At the ML-r2SCAN level, amorphous 73.4SiO₂·24.7Ta₂O₅·1.9Al₂O₃ (remark: a learned potential made the glass) shows a predicted bandgap with tail states of 3.99 eV. According to ML-HSE06, amorphous As61Ti31Ta8 oxide (remark: a learned potential made the glass) has a predicted bandgap with tail states of 4.29 eV. At the ML-r2SCAN+D3 level, amorphous Ge42Al11Te47 (remark: a learned potential made the glass) shows a predicted band gap E_g excluding band-tail states of 1.11 eV. According to ML-HSE06, amorphous 59.7MgO·35.6SiO₂·4.7Ta₂O₅ (remark: a learned potential made the glass) has a predicted bandgap with tail states of 5.30 eV. According to ML-r2SCAN+D3, a-Ga₄₅Te₅₀Se₅ (remark: a learned potential made the glass) has a predicted band gap E_g excluding band-tail states of 1.45 eV. According to ML-HSE06, a-(GeO₂)₀.₉₄(TiO₂)₀.₀₆ (remark: a learned potential made the glass) has a predicted bandgap with tail states of 4.87 eV. According to ML-r2SCAN+D3, amorphous As30Si12Se25S33 (remark: a learned potential made the glass) has a predicted band gap E_g excluding band-tail states of 2.06 eV. At the ML-HSE06 level, amorphous As30Ge11Sb3Se56 (remark: a learned potential made the glass) shows a predicted band gap E_g excluding band-tail states of 2.19 eV.